Approximate values from a learned model for possibly hypothetical materials (not first-principles results)

We ran ML-r²SCAN on amorphous Si54Mg46 oxynitride with 25% N (remark: a learned potential made the glass) and found that its zero-frequency dielectric constant is 8.1.
When a-Ge$_{26}$Si$_{35}$Te$_{39}$ is calculated with ML-r²SCAN (remark: a learned potential made the glass), the zero-frequency dielectric constant is 17.5.
When a-In$_{0.76}$Nb$_{0.24}$O$_{1.74}$ is calculated with ML-r²SCAN (remark: a learned potential made the glass), the zero-frequency dielectric constant is 19.1.
We ran ML-r²SCAN on amorphous Ta88Co12 oxide (remark: a learned potential made the glass) and found that its zero-frequency dielectric constant is 18.7.
We ran ML-r²SCAN on amorphous Zr44Pt36Al11Hf9 oxide (remark: a learned potential made the glass) and found that its zero-frequency dielectric constant is 18.0.
We ran ML-r²SCAN on amorphous Zr22As26Te52 (remark: a learned potential made the glass) and found that its zero-frequency dielectric constant is 22.6.
We ran ML-r²SCAN on amorphous As18Sb17Te58S7 (remark: a learned potential made the glass) and found that its zero-frequency dielectric constant is 34.2.
We ran ML-r²SCAN on a-Ca$_{8}$Te$_{66}$W$_{26}$ (remark: a learned potential made the glass) and found that its zero-frequency dielectric constant is 19.5.
When amorphous Sn68Hf27Pb5 oxide is calculated with ML-r²SCAN (remark: a learned potential made the glass), the zero-frequency dielectric constant is 15.9.
When amorphous Zr50Ti26Al24 oxide is calculated with ML-r²SCAN (remark: a learned potential made the glass), the zero-frequency dielectric constant is 21.0.
We ran ML-r²SCAN on a-Si$_{0.53}$Te$_{0.19}$B$_{0.15}$Zr$_{0.13}$O$_{1.925}$ (remark: a learned potential made the glass) and found that its zero-frequency dielectric constant is 6.95.
We ran ML-r²SCAN on a-Ga$_{33}$S$_{16}$Se$_{51}$ (remark: a learned potential made the glass) and found that its zero-frequency dielectric constant is 10.8.
When a-Pd$_{11}$Te$_{89}$ is calculated with ML-r²SCAN (remark: a learned potential made the glass), the zero-frequency dielectric constant is 37.6.
We ran ML-r²SCAN on amorphous La27As14Sb16Se43 (remark: a learned potential made the glass) and found that its zero-frequency dielectric constant is 26.7.
We ran ML-r²SCAN on a-La$_{0.77}$Ba$_{0.17}$Si$_{0.06}$O$_{1.445}$ (remark: a learned potential made the glass) and found that its zero-frequency dielectric constant is 23.4.
When amorphous B80Al14In6 oxide is calculated with ML-r²SCAN (remark: a learned potential made the glass), the zero-frequency dielectric constant is 4.50.
We ran ML-r²SCAN on a-Al$_{0.66}$Pb$_{0.34}$O$_{1.33}$ (remark: a learned potential made the glass) and found that its zero-frequency dielectric constant is 12.5.
We ran ML-r²SCAN on a-Nb$_{0.59}$Y$_{0.23}$Zr$_{0.18}$O$_{2.18}$ (remark: a learned potential made the glass) and found that its zero-frequency dielectric constant is 22.4.
We ran ML-r²SCAN on amorphous Ta48Al34W13Ti5 oxide (remark: a learned potential made the glass) and found that its zero-frequency dielectric constant is 12.6.
We ran ML-r²SCAN on a-Ta$_{0.76}$Sc$_{0.18}$Mg$_{0.06}$O$_{2.23}$ (remark: a learned potential made the glass) and found that its zero-frequency dielectric constant is 18.5.
When amorphous Te38Zr25Si23Al14 oxide is calculated with ML-r²SCAN (remark: a learned potential made the glass), the zero-frequency dielectric constant is 12.5.
We ran ML-r²SCAN on a-Nb$_{0.67}$Ga$_{0.33}$O$_{2.17}$ (remark: a learned potential made the glass) and found that its zero-frequency dielectric constant is 16.9.
When amorphous Al46Si34Hf20 oxide is calculated with ML-r²SCAN (remark: a learned potential made the glass), the zero-frequency dielectric constant is 8.2.
We ran ML-r²SCAN on a-Nb$_{0.86}$Ge$_{0.14}$O$_{2.43}$ (remark: a learned potential made the glass) and found that its zero-frequency dielectric constant is 20.1.
We ran ML-r²SCAN on a-Ta$_{0.73}$Si$_{0.18}$La$_{0.09}$O$_{2.32}$ (remark: a learned potential made the glass) and found that its zero-frequency dielectric constant is 15.3.
We ran ML-r²SCAN on a-Si$_{0.42}$Ta$_{0.21}$In$_{0.19}$Zn$_{0.18}$O$_{1.83}$ (remark: a learned potential made the glass) and found that its zero-frequency dielectric constant is 9.7.
We ran ML-r²SCAN on a-Si$_{0.62}$Te$_{0.38}$O$_{2}$ (remark: a learned potential made the glass) and found that its zero-frequency dielectric constant is 8.1.
When a-Si$_{0.55}$Ba$_{0.42}$Sr$_{0.03}$O$_{1.55}$ is calculated with ML-r²SCAN (remark: a learned potential made the glass), the zero-frequency dielectric constant is 9.9.
We ran ML-r²SCAN on a-C$_{31}$H$_{35}$Zr$_{34}$ (mass density 2.101 g cm⁻³) (remark: a learned potential made the glass) and found that its zero-frequency dielectric constant is 17.1.
When amorphous Ge88Mg12 oxide is calculated with ML-r²SCAN (remark: a learned potential made the glass), the zero-frequency dielectric constant is 6.75.
We ran ML-r²SCAN on amorphous Sc42Hf38Nb20 oxide (remark: a learned potential made the glass) and found that its zero-frequency dielectric constant is 21.2.
When a-Ge$_{0.42}$Si$_{0.28}$Ti$_{0.25}$Nb$_{0.05}$O$_{2.025}$ is calculated with ML-r²SCAN (remark: a learned potential made the glass), the zero-frequency dielectric constant is 7.33.